Estimated by a model fitted to DFT

## diamond cubic Si [Fd-3m], Al on Si's site next to Cl on Si's site
ML-HSE results
binding energy (positive if they attract) (Al_Si(-1) + Cl_Si(+3) → Al_Si–Cl_Si(+2)): 2.1 eV

## zinc-blende ZnSe, C_Se–P_Se
estimated HSE results
binding energy (positive if they attract) (between neutral defects): 0.96 eV

## alpha-quartz GeO2 [P3121], Zr on Ge's site next to interstitial Cl
ML-predicted HSE results
binding energy (positive if they attract) (Fermi level at mid-gap): 0.64 eV

## anatase (TiO2), F_O–Mn_i
estimated HSE results
remark: shallow levels aren't counted
transition level above valence band (+5/+4): 1.6 eV

## cubic GaSb, Fe_Ga–Mn_Ga
ML-predicted HSE results
remark: shallow levels aren't counted
transition level above valence band (0/-1): 0.02 eV

## rutile SnO2 [P42/mnm], Mg on Sn's site next to Mo on Sn's site
surrogate HSE results
binding energy (positive if they attract) (Mg_Sn(-1) + Mo_Sn(+2) → Mg_Sn–Mo_Sn(+1)): 1.45 eV

## wurtzite ZnO [P63mc], diffusion of O-site Br via O vacancies, charge state +1
surrogate r²SCAN results
migration barrier: 2.63 eV

## monoclinic HfO2 [P21/c], N on O's site next to N on O's site
ML-HSE results
remark: shallow levels aren't counted
transition level below conduction band (+6/+4): 5.2 eV